README: all listed values are machine-learned estimates of what the stated method would give and should not be cited as calculations or measurements. Some random noise has been added.

In the case of the Zn2MgV complex in germanium (remark: all defects neutral), the cumulative binding energy from surrogate HSE06 is about 3.5 eV.
We report the surrogate r2SCAN bulk-to-interface segregation energy for Mo at an interstitial site at an interface site in the Er (hcp)/Si(110) stack (remark: an idealized interface) as -2.8 eV.
The entry for Li at an interstitial site added to a vacancy whose nearest neighbours include four Bi in Si records the surrogate HSE06 trap binding energy (last interstitial only, all species neutral, positive if trapped) as 0.74 eV.
The entry for interstitial Mn held at a single Be3V defect in germanium records the surrogate HSE06 interstitial binding energy (relative to the existing neutral cluster and a distant neutral interstitial, positive if bound) as 2.3 eV.
Question: For interstitial N at the interface of Si(110) with an overlayer of Er (remark: an idealized interface), what is the best-site segregation energy in surrogate r2SCAN? Answer: about -1.7 eV.
For the defect-pair binding energy of In2O3 (Ia-3) in which a single In vacancy has captured interstitial Au (remark: all defects neutral), surrogate HSE06 yields 5.87 eV.
The value we adopt for the surrogate r2SCAN segregation energy (energy change on moving the dopant from inside the semiconductor to its most stable interface site) of the S interstitial at the interface between PtGe2 (CaCl2 type) and Si(001) (remark: an idealized interface) is -1.91 eV.
[surrogate r2SCAN+rVV10] The interfacial work of separation for the RuAl(110)-on-ζ-Fe2N-type W2C(101) interface carrying 8.2 atoms/nm² of Mg (remark: this method has passed no lab check, and failed one on pairs that react) is 2.4 J/m2.
Based on surrogate r2SCAN, the segregation energy (negative when the best interface site is more stable than a site inside the semiconductor) for the Ti interstitial at the interface of Si(111) with an overlayer of Ru (remark: an idealized interface) is estimated at -2.7 eV.
When a complex of Ba on the Be sublattice and N at an interstitial site at nearest-neighbour separation in BeO (P63mc) is treated with surrogate HSE06, the neutral binding energy (referenced to the two isolated neutral defects, positive if pairing is favoured) is 1.53 eV.
Question: For a defect pair in ZnSe (F-43m) with an extra F atom between lattice sites next to an extra Ag atom between lattice sites, what is the pair stabilization energy (energy saved by combining two neutral defects into a neutral complex) in surrogate HSE06? Answer: 2.4 eV.
Based on surrogate r2SCAN, the film-substrate work of separation (including relaxation, with the impurity remaining on the surface where it is more stable) for Ta(110) on HfO2(101) (tetragonal zirconia structure) with a sheet density of 1.3e15 Cl atoms per cm² trapped beneath the film (remark: not checked against measurements) is estimated at 0.1 J/m².
